Calculated results with some random noise added

monoclinic HfO2 [P21/c], Ta_Hf-Y_Hf pair by approximate HSE06 -> binding energy for Ta_Hf(+1) + Y_Hf(-1) → Ta_Hf–Y_Hf(0) 0.32 eV
AlN, Zn interstitial with charge 0, wurtzite by approximate r2SCAN -> migration barrier (within the (0 0 1) plane) 0.4 eV
alpha-quartz GeO2 [P3121], P on the Ge site next to Si replacing a Ge atom by approximate HSE06 (remark: P_Ge–Si_Ge(-1) has rearranged away from the named sites; the host may rearrange around P_Ge–Si_Ge(-1)) -> E(+1/-1) − E_VBM 5.23 eV
sapphire (Al2O3), substitutional chlorine on the oxygen sublattice next to a nitrogen atom occupying an oxygen site by approximate HSE06 -> transition level above valence band (+2/+1) 1.31 eV
4H-SiC [P63mc], complex of B on the C sublattice and Si at a site normally held by C at nearest-neighbour separation by approximate HSE06 -> charge-neutral pair binding energy 0.35 eV
monoclinic ZrO2, C_O-Hf_Zr pair by approximate HSE06 (remark: C_O–Hf_Zr(+6) may not be converged) -> (+6/+4) level measured from the valence band maximum 2.36 eV